Rough figures, taken from calculations and perturbed at random

HfO2 (Pca21), N substituting for O beside La in place of one Hf atom by approximate HSE06 => +1/0 level, VBM-referenced 1.79 eV